Estimated by a model fitted to DFT

formula & functional & remark & result \\
\hline
platinum manganese (101) (P4/mmm)/NbIr$_{3}$ (111) (Pm$\bar{3}$m) junction & ML-r2SCAN+rVV10 & - & separation work 4.79 J m-2 \\
chromium (110) (Im$\bar{3}$m)/TiW (110) (Fd$\bar{3}$m) [bcc (110)] junction & ML-r2SCAN+rVV10 & - & separation work 4.28 J m-2 \\
SrGa$_{4}$ (103) (I4/mmm)/SrMg$_{2}$As$_{2}$ (10$\bar{1}$1) (P$\bar{3}$m1) junction & ML-r2SCAN+rVV10 & this method failed a lab check: work of separation & separation work 1.04 J m-2 \\
Ru(0001) on Ta-ended Ta2N(0001) (ε-Fe2N structure) & ML-r2SCAN+rVV10 & this method has passed no lab check, and failed one on pairs that react & ideal work of separation (W$_{sep}$) 6.03 J m-2 \\
zinc fluoride (100) (P4$_{2}$/mnm)/calcium telluride (100) (Fm$\bar{3}$m) junction & ML-r2SCAN+rVV10 & - & separation work 0.63 J m-2 \\
nickel arsenide (10$\bar{1}$0) (P6$_{3}$/mmc)/lithium cyanamide (101) (I4/mmm) junction & ML-r2SCAN+rVV10 & this method failed a lab check: work of separation & separation work 0.37 J m-2 \\
calcium (100) (Fm$\bar{3}$m)/sodium bromide (100) (Fm$\bar{3}$m) junction & ML-r2SCAN+rVV10 & this method failed a lab check: work of separation & separation work 0.23 J m-2 \\
titanium digermanide (010) (Fddd)/thallium antimony telluride (0001) (R$\bar{3}$m) junction & ML-r2SCAN+rVV10 & this method failed a lab check: work of separation & separation work 0.54 J m-2 \\